Within ML-r2SCAN with HSE06's shift, amorphous SiO$_2$-Nb$_2$O$_5$-Y$_2$O$_3$ (22.9 mol% Nb$_2$O$_5$ and 4.5 mol% Y$_2$O$_3$, balance SiO$_2$) (remark: a learned potential made the glass; this method failed a lab check) is found to have an estimated Tauc optical gap of 4.67 eV.
Within ML-r2SCAN meta-GGA, the amorphous SiO$_2$–crystalline Zr$_3$NbN$_4$ interface (remark: a learned potential made the glass; this method failed a lab check) is found to have an eWF of 3.22 eV.
Within ML-r2SCAN+rVV10, Ni3Y2As3 (P63/mcm) is found to have an estimated E$_{gap}$ of 0.00 eV.
Within ML-r2SCAN meta-GGA, Nb$_4$TiSr$_3$O$_{15}$ (P4bm) is found to have a m$_h$* of 2.48 m_e.
Within ML-r2SCAN meta-GGA, LiSbH$_3$ClO$_8$ (P2$_1$/c) is found to have a r2SCAN high-frequency relative permittivity of 2.60.
the interface of MgS$_{0.375}$Te$_{0.625}$ with MgTe, pseudomorphic on CdS$_{0.125}$Se$_{0.875}$(001) was studied in ML-HSE06+SOC (remark: this method failed a lab check), where its valence-band edge of MgS$_{0.375}$Te$_{0.625}$ above that of MgTe equals -0.21 eV.
Within ML-r2SCAN meta-GGA, the (010) surface of InAlTe3 (Cc) is found to have a γ$_{surf}$ of 0.33 J/m^2.
The (1 1 0) surface plane of CoY$_3$O (Pm$\bar{3}$m) was studied in ML-r2SCAN+rVV10, where its γ$_{surf}$ equals 1.27 J/m^2.
Within ML-r2SCAN meta-GGA, InP(001) covered by Mo$_2$N is found to have an interfacial energy per unit area (γ$_{int}$) of 0.81 J/m^2.
Within ML-r2SCAN with HSE06 band edges, Si incorporated on the B sublattice in Na$_2$RbBO$_3$ (Pmmn) (remark: further charges may be stable) is found to have a (0/-) defect level above the top of the valence band of 3.95 eV.
Within ML-r2SCAN+rVV10, Nb$_3$Au(110) covered by Mo(110), fit 3 (remark: this method failed a lab check) is found to have an ideal work of separation of 5.04 J/m^2.
the interface of Al$_{0.4375}$Ga$_{0.5625}$As with AlAs$_{0.9375}$P$_{0.0625}$, pseudomorphic on GaAs(001) was studied in ML-HSE06+SOC (remark: this method failed a lab check), where its conduction-band edge of AlAs$_{0.9375}$P$_{0.0625}$ above that of Al$_{0.4375}$Ga$_{0.5625}$As equals -0.30 eV.
S vacancy in CuFeSiS4 (I-4) (in the growth that favours it most) was studied in ML-r2SCAN with HSE06 band edges (remark: further charges may be stable), where its defect formation energy E^f for a mid-gap Fermi level equals 1.96 eV.
O-terminated diamond(001) covered by Mo$_3$P was studied in ML-r2SCAN with HSE06 band edges (remark: this method failed a lab check), where its Schottky barrier to the conduction band equals 3.19 eV.
Within ML-r2SCAN meta-GGA, the (11-20) surface of Zn2ZrTiN4 (P3m1) is found to have a VBM depth below vacuum of 4.47 eV.
Within ML-r2SCAN meta-GGA, ordered BeInAgSe$_{1.5}$S$_{1.5}$ (P$\bar{1}$) is found to have a m$_e$* of 0.222 m_e.
Within ML-r2SCAN with HSE06 band edges, AlGaN$_2$(000$\bar{1}$) covered by TiNi$_3$ (remark: this method failed a lab check) is found to have a Schottky barrier to the conduction band of 1.99 eV.
Within ML-HSE06 hybrid DFT, Bi$_3$SnMgCs$_5$ (Pnma) is found to have an estimated E$_{gap}$ of 0.94 eV.
Within ML-r2SCAN+rVV10, Sr$_2$Nb$_2$O$_7$(010) covered by IrO$_2$(100) (remark: this method failed a lab check) is found to have an ideal work of separation of 0.89 J/m^2.
V$_2$CuSrO$_7$ (P2$_1$/c) was studied in ML-r2SCAN meta-GGA, where its enthalpy of formation equals -2.47 eV atom⁻¹.
the amorphous ZrO$_2$–Ni$_3$Sc interface was studied in ML-r2SCAN meta-GGA (remark: a learned potential made the glass; this method failed a lab check), where its eWF equals 3.95 eV.
Within ML-r2SCAN+rVV10, amorphous SiO$_2$-B$_2$O$_3$-MgO (28.2 mol% B$_2$O$_3$ and 9 mol% MgO, balance SiO$_2$) (remark: a learned potential made the glass) is found to have a density (d) of 2.09 g/cm^3.
Within ML-r2SCAN meta-GGA, Co$_4$In$_{18}$YCa$_3$ (P6$_3$/mmc) is found to have a bulk elastic modulus of 63 GPa.
Within ML-r2SCAN meta-GGA, Mn13Ge2 (P-3m1) is found to have a bulk elastic modulus of 77 GPa.
Within ML-r2SCAN meta-GGA, the (013) surface of LiMnP (Pnma) (from the bulk band edges) is found to have a VBM depth below vacuum of 3.86 eV.
Within ML-DFT (PBEsol), FeCo$_4$La (Cmmm) is found to have a shear modulus of elasticity of 45.8 GPa.
FeCo$_4$La$_2$Sr$_3$Te$_{15}$ (P1) was studied in ML-r2SCAN+U, where its enthalpy of formation equals -0.86 eV atom⁻¹.
Within ML-HSE06 hybrid DFT, Tb on Zn's site in ZnSe (P63mc) (remark: further charges may be stable; 4f levels left out) is found to have a (+/0) defect level above the top of the valence band of 2.47 eV.
Within ML-r2SCAN+rVV10, La$_6$AgTe$_{11}$Pd$_4$Pb$_3$ (Amm2) is found to have an enthalpy of formation of -1.21 eV atom⁻¹.
The (0 1 0) surface plane of MgSi$_2$Se$_5$ (P1) was studied in ML-r2SCAN+rVV10, where its VBM depth below vacuum equals 6.00 eV.
Within ML-r2SCAN and r2SCAN+rVV10, TaRb$_3$PoSe$_3$ (R3m) is found to have a static k value of 6.30.
Within ML-r2SCAN meta-GGA, Au$_4$Ir$_4$Cr$_2$MnTi$_4$Cl (P2$_1$) is found to have a shear modulus of elasticity of 54 GPa.